A fitted model's guesses for real and hypothetical materials.

We ran ML-DFT-r2SCAN on Ca2PtInO6 in P21/c and found that its plasma energy is 1.0 eV.
We ran ML-DFT-r2SCAN on SrAgSn2Si in I4mm and found that its plasma energy is 4.9 eV.
We ran ML-DFT-r2SCAN on PdCu3Al6 in R3 and found that its plasma energy is 5.1 eV.
We ran ML-DFT-r2SCAN on Y4Mn3Al18Cu4Au6 in P-62m and found that its plasma energy is 2.8 eV.
We ran ML-DFT-r2SCAN on PtCu6Au in Fm-3m and found that its plasma energy is 6.3 eV.
When La3Ni2Pd7 in R-3m is calculated with ML-DFT-r2SCAN, the plasma energy is 2.5 eV.
We ran ML-DFT-r2SCAN on NbVNi in Amm2 and found that its plasma energy is 2.0 eV.
We ran ML-DFT-r2SCAN on Sc2ZnGa3 in P3m1 and found that its plasma energy is 3.4 eV.
When Ca6Ho2CdSn3H8 in I4/mmm is calculated with ML-DFT-r2SCAN, the plasma energy is 1.3 eV.
When ZrV2NbN4 in P2/m is calculated with ML-DFT-r2SCAN, the plasma energy is 4.0 eV.
When Mg6AuZn2 in Immm is calculated with ML-DFT-r2SCAN, the plasma energy is 5.3 eV.
We ran ML-DFT-r2SCAN on SrPdAuSb in F-43m and found that its plasma energy is 4.3 eV.